Surrogate-model predictions

| formula | functional | remark | ideal work of separation [J/m²] |
|---|---|---|---|
| film of YAlO₃(100) on ZrS₃(001) | ML-estimated r²SCAN+rVV10 | - | 0.49 |
| film of ThN(100) on hexagonal Co(101̄0) | ML-estimated r²SCAN+rVV10 | - | 3.01 |
| film of TiB(001) on LaNi₂(111) | ML-estimated r²SCAN+rVV10 | - | 2.96 |
| film of Ta(100) on Sn(110) | ML-estimated r²SCAN+rVV10 | - | 3.22 |
| Pm-3m BaSnO3(100) on Fm-3m CaS(100) | ML-estimated r²SCAN+rVV10 | - | 1.89 |
| I4/mmm MoSi2(001) on P63/mmc Hf3Al3C5(0001) | ML-estimated r²SCAN+rVV10 | - | 2.94 |
| Co(0001)/ε-TaN-type TaN(112̄0) | ML-estimated r²SCAN+rVV10 | this method has passed no lab check, and failed one on pairs that react | 2.85 |
| film of Mo₃B₂(100) on CdCN₂(011̄2) | ML-estimated r²SCAN+rVV10 | this method failed a lab check: work of separation | 1.64 |
| film of LaCrO₃(110) on Ta₂O₅(100) | ML-estimated r²SCAN+rVV10 | - | 1.9 |
| P21/c Ba2Bi2O5(100) on I4/mcm SrS2(100) | ML-estimated r²SCAN+rVV10 | - | 0.96 |
| film of NaBr(100) on SrCaSi(001) | ML-estimated r²SCAN+rVV10 | - | 0.54 |
| I4/mmm Dy2O2Te(102) on I4/mmm BaO2(001) | ML-estimated r²SCAN+rVV10 | - | 0.81 |
| P42/mnm MgSb2O6(100) on I4/mmm Ba2ZnN2(001) | ML-estimated r²SCAN+rVV10 | - | 1.21 |
| film of CuAu₃(100) on tetragonal GeO₂(100) | ML-estimated r²SCAN+rVV10 | this method failed a lab check: work of separation | 0.8 |
| CuAu(101)/YAlO₃(100) | ML-estimated r²SCAN+rVV10 | this method failed a lab check: a work of adhesion's change between two substrates | 1.08 |
| film of Sr₃BiN(110) on GaF₃(011̄2) | ML-estimated r²SCAN+rVV10 | - | 1.08 |